Approximate values: calculated results with some random noise added.

The approximate r²SCAN+rVV10 with HSE06 band edges functional places the electron barrier from the lower sheet into the upper for CaI2 on WSi2N4 at 0.23 eV.
[approximate r²SCAN+rVV10 with HSE06 band edges] The electron barrier from the lower sheet into the upper for a MoSeTe/WSSe van der Waals heterostructure is -0.4 eV.
The predicted electron barrier from the lower sheet into the upper for a WTe2/PtSSe van der Waals heterostructure, using approximate r²SCAN+rVV10 with HSE06 band edges, is about 0.42 eV.
With the approximate r²SCAN+rVV10 with HSE06 band edges functional, the electron barrier from the lower sheet into the upper for an InOCl/InSe van der Waals heterostructure works out to -0.60 eV.
According to approximate r²SCAN+rVV10 with HSE06 band edges, the electron barrier from the lower sheet into the upper for a W0.5Mo0.5Se2/BiITe van der Waals heterostructure equals 0.52 eV.
Approximate r²SCAN+rVV10 with HSE06 band edges | a WSSe/W0.75Mo0.25S2 van der Waals heterostructure | electron barrier from the lower sheet into the upper | about 0.37 eV
If you need the electron barrier from the lower sheet into the upper for GaSe on PtSe2, approximate r²SCAN+rVV10 with HSE06 band edges gives about 0.8 eV.
Approximate r²SCAN+rVV10 with HSE06 band edges predicts the electron barrier from the lower sheet into the upper for a GaS/SbI3 van der Waals heterostructure to be 0.95 eV.
Using approximate r²SCAN+rVV10 with HSE06 band edges, we find that the electron barrier from the lower sheet into the upper for a W0.5Mo0.5Te2/WSSe van der Waals heterostructure is about -0.1 eV.
The electron barrier from the lower sheet into the upper for a GaSe/WSeTe van der Waals heterostructure, according to approximate r²SCAN+rVV10 with HSE06 band edges, is -0.04 eV.
